Surrogate-model predictions

Compound; Method; Remark; Work of separation [J/m²]
hexagonal MoS2(0001) deposited on thortveitite-type In2Si2O7(110); surrogate r2SCAN+rVV10; -; 0.37
tetragonal PdHg(101) deposited on body-centered tetragonal In(101); surrogate r2SCAN+rVV10; -; 1.72
hexagonal CaIn2P2(0001) deposited on orthorhombic Sr3GeO(100); surrogate r2SCAN+rVV10; -; 1.32
SiO2(001) [P4_12_12] deposited on cubic K2SnCl6(100); surrogate r2SCAN+rVV10; -; 1.58
rhombohedral B13C2(01-15) deposited on monoclinic Ir4Si5(001); surrogate r2SCAN+rVV10; -; 2.86
WC-type ZrTe(10-11) deposited on rhombohedral CdCN2(01-12); surrogate r2SCAN+rVV10; this method failed a lab check: work of separation; 1.65
Fm-3m Ag(111) on P63/mmc Na3Sb(10-10); surrogate r2SCAN+rVV10; this method failed a lab check: work of separation; 0.71
tetragonal CrO2(101) deposited on hexagonal Mg(10-10); surrogate r2SCAN+rVV10; -; 3.08
cubic ThN(111) deposited on cubic LaMg2(110); surrogate r2SCAN+rVV10; -; 2.32
Fm-3m Pb(110) on Pnma LaBO3(101); surrogate r2SCAN+rVV10; this method failed a lab check: work of separation; 0.47
fcc Al(100) deposited on cubic Ta3Al2C(110); surrogate r2SCAN+rVV10; -; 3.3
C(110) (diamond type)/Ca(001) interface; surrogate r2SCAN+rVV10; this method failed its lab check; 2.8